Rough figures, taken from calculations and perturbed at random.

Q: What is the approximate r2SCAN energy relative to the main interface site (in place of P, in the interior of In0.5Al0.5P) for interfacial P-site Te in the In0.5Al0.5P/In0.5Ga0.5P(001) heterostructure (1.55×10¹⁴/cm²)? A: about 0.11 eV.
Question: For Cu (interstitial) at the boundary between the GaP layer and the underlying Si(001) (1.69×10¹⁴/cm²), what is the energy relative to the main interface site (as an interstitial, in the interior of Si) in approximate r2SCAN? Answer: about -0.04 eV.
The value we adopt for the approximate r2SCAN energy relative to the main interface site (in place of Ge, in the second atomic layer of Si0.75Ge0.25) of a substitutional As impurity (Ge or Si site) at the Si0.75Ge0.25-on-Si(001) interface (1.69×10¹⁴/cm²) (remark: the alloy is an ordered stand-in) is about 0.0 eV.
The predicted energy relative to the main interface site (in place of Ge, in the third atomic layer of Ge) for substitutional Sb on Ge or Si sites at the Si0.5Ge0.5/Ge(001) interface (1.55×10¹⁴/cm²) (remark: the alloy is an ordered stand-in), using approximate r2SCAN, is 0.1 eV.
For substitutional B on Ge or Si sites at the Si/Si0.75Ge0.25(001) heterointerface (1.66×10¹⁴/cm²) (remark: the alloy is an ordered stand-in), approximate HSE06 gives the energy relative to the main interface site (in place of Si, in the third atomic layer of Si0.75Ge0.25) as about -0.01 eV.
Turning to Mg in place of Ge or Si at the interface of Si0.5Ge0.5 on Ge(001) (1.55×10¹⁴ per cm²) (remark: the alloy is an ordered stand-in), the approximate HSE06 energy relative to the main interface site (in place of Ge, in the third atomic layer of Ge) amounts to about 0.02 eV.
The approximate HSE06 energy relative to the main interface site (in place of N, in the first atomic layer of Al0.25Ga0.75N) for interfacial N-site S in the Al0.25Ga0.75N/GaN(0001) heterostructure (2.85×10¹⁴/cm²) is 0.0 eV.
We report the approximate HSE06 energy relative to the main interface site (in place of As, in the second atomic layer of GaAs) for interfacial As-site P in the Al0.25Ga0.75As/GaAs(001) heterostructure (1.56×10¹⁴/cm²) as 0.0 eV.
As for Te replacing Ge or Si at the interface between Ge and the Si(001) substrate (1.69×10¹⁴/cm²), the energy relative to the main interface site (in place of Si, in the interior of Si) with approximate r2SCAN comes out at about -0.02 eV.
Checked the approximate r2SCAN energy relative to the main interface site (in place of Ge, in the first atomic layer of Si0.25Ge0.75) for substitutional B on Ge or Si sites at the Ge/Si0.25Ge0.75(001) interface (1.59×10¹⁴/cm²) (remark: the alloy is an ordered stand-in) and got about 0.01 eV.
Note on Mg incorporated on Ga or In sites at the In0.5Ga0.5P/GaAs(001) heterojunction interface (1.56×10¹⁴/cm²): energy relative to the main interface site (in place of In, in the interior of In0.5Ga0.5P) with approximate r2SCAN is 0.26 eV.
Applied to N_Si at the GaP/Si(001) heterointerface (1.69×10¹⁴/cm²) (remark: another sort of site lies lower), approximate r2SCAN gives the energy relative to the main interface site (in place of Si, in the third atomic layer of Si) as about 0.65 eV.
